LiCaCuGeSe4 (Imm2, No. 44), (132)-oriented surface by ML-r2SCAN+rVV10 → valence band maximum below the vacuum level 5.15 eV